Surrogate-model predictions

Calculations on Cd in place of one Hf atom next to a H atom at an interstitial site in monoclinic HfO2 with ML-HSE06 yield a binding energy (positive if they attract) (Cd_Hf(-2) + H_i(-1) → Cd_Hf–H_i(-3)) of -0.19 eV.